Estimated by a model fitted to DFT

With surrogate hybrid DFT (HSE06), we obtain for the (F_N–N_i) defect complex in GaN a binding energy (positive if they attract) (F_N(0) + N_i(-1) → F_N–N_i(-1)) of 2.24 eV.